Predictions of a model fitted to DFT for known or invented materials (not calculations)

Sr2SnCuO6 in Fm-3m by ML-r²SCAN+U -> rigidity modulus 72 GPa
Ac<sub>3</sub>SiH<sub>3</sub>O<sub>5</sub> in Amm2 by ML-r²SCAN+rVV10 -> rigidity modulus 52 GPa
AuSi<sub>31</sub>Te<sub>16</sub>Se<sub>32</sub> in Cm by ML-r²SCAN+rVV10 -> rigidity modulus 12.6 GPa
SrPtSiO<sub>5</sub> in P1 by ML-DFT-r2SCAN -> rigidity modulus 48.1 GPa
NaTi<sub>4</sub>Ru<sub>18</sub>Bi<sub>4</sub> intermetallic in P4/mmm by ML-DFT-r2SCAN -> rigidity modulus 51 GPa
Zr<sub>5</sub>TaC<sub>6</sub> (zirconium tantalum carbide) in C2/c by ML-DFT (LDA) -> rigidity modulus 199 GPa
KSc<sub>18</sub>Te<sub>21</sub> (potassium scandium telluride) in P-62m by ML-r²SCAN+rVV10 -> rigidity modulus 20.3 GPa
NiCrP4O12 in C2/c by ML-r²SCAN+U -> rigidity modulus 35.7 GPa